Estimated by a model fitted to DFT

Formula; Space group; System; Method; Remark; Result
hexagonal La₂O₃; -; rhenium-lithium pair (Re_La–Liᵢ); ML-estimated HSE06 hybrid DFT; shallow levels aren't counted; trap level Et − Ev (+/0) 4.26 eV
argutite (GeO₂); -; fluorine-sodium pair (F_O–Na_Ge); ML-predicted HSE06 hybrid DFT; shallow levels aren't counted; trap level Et − Ev (2+/+) 0.08 eV
InGaZnO4; P2/m; Al on Zn's site next to Ca on Ga's site, an ordered alloy; surrogate HSE06 hybrid DFT; -; E_bind (Fermi energy at the valence band edge, energy cost of separating the pair) -0.04 eV
cubic diamond (C); -; phosphorus-lithium pair (P_C–Liᵢ); ML-HSE06 hybrid DFT; -; E_bind (neutral defects, energy cost of separating the pair) 2.61 eV
zinc-blende GaAs; F4̄3m; iron-hydrogen pair (Feᵢ–Hᵢ); surrogate HSE06 hybrid DFT; -; E_bind (Feᵢ⁰ + Hᵢ⁺ → (Feᵢ-Hᵢ)⁺, energy cost of separating the pair) 0.43 eV
bixbyite In2O3; Ia-3; As on O's site next to Sn on In's site; ML-predicted HSE06 hybrid DFT; shallow levels aren't counted; trap depth Ec − Et (6+/4+) 1.67 eV
rhombohedral LaAlO₃; -; calcium-titanium pair (Ca_Al–Ti_Al); surrogate HSE06 hybrid DFT; -; E_bind (Fermi energy at the conduction band edge, energy cost of separating the pair) 0.05 eV
alpha-Al₂O₃; -; beryllium-zinc pair (Be_Al–Zn_Al); estimated HSE06 hybrid DFT; -; E_bind (Be_Al⁰ + Zn_Al⁻ → (Be_Al-Zn_Al)⁻, energy cost of separating the pair) 0.27 eV
zinc-blende CdTe; F4̄3m; vacancy-manganese pair (V_Te–Mnᵢ); ML-predicted HSE06 hybrid DFT; shallow levels aren't counted; trap level Et − Ev (3+/2+) 0.44 eV
wurtzite AlN; P6₃mc; iron-tungsten pair (Fe_Al–W_Al); surrogate HSE06 hybrid DFT; -; E_bind (Fermi energy at mid-gap, energy cost of separating the pair) 0.49 eV
quartz (SiO₂); P3₂21; boron-tellurium pair (B_Si–Te_O); ML-estimated HSE06 hybrid DFT; -; E_bind (neutral defects, energy cost of separating the pair) 3.08 eV
HfO2; Pca21; vacancy of Hf next to interstitial Li; ML-estimated HSE06 hybrid DFT; -; E_bind (V_Hf²⁻ + Liᵢ⁺ → (V_Hf-Liᵢ)⁻, energy cost of separating the pair) 2.46 eV
anatase TiO₂; -; iodine-niobium pair (I_O–Nb_Ti); estimated HSE06 hybrid DFT; -; E_bind (Fermi energy at mid-gap, energy cost of separating the pair) -0.24 eV
c-Si; -; silver-chromium pair (Ag_Si–Crᵢ); estimated HSE06 hybrid DFT; shallow levels aren't counted; trap level Et − Ev (0/-) 0.89 eV
rutile SnO₂; -; silver-lithium pair (Ag_Sn–Liᵢ); ML-predicted HSE06 hybrid DFT; -; E_bind (Ag_Sn⁰ + Liᵢ⁺ → (Ag_Sn-Liᵢ)⁺, energy cost of separating the pair) 0.47 eV
wurtzite GaN; -; arsenic-copper pair (As_N–Cu_Ga); ML-estimated HSE06 hybrid DFT; -; E_bind (As_N⁺ + Cu_Ga⁰ + 2 h⁺ → (As_N-Cu_Ga)³⁺, energy cost of separating the pair) 2.07 eV